Learned estimates of DFT results for possibly hypothetical materials (not simulated directly):

ML-r2SCAN predicts that orthorhombic Rb3BAs2 [Immm] (calculated at 300 K) has a thermal diffusivity of the lattice of 0.59 mm²/s.
ML-r2SCAN predicts that tetragonal BaCs2O4 [I41/a] (calculated at 300 K) has a thermal diffusivity of the lattice of 0.67 mm²/s.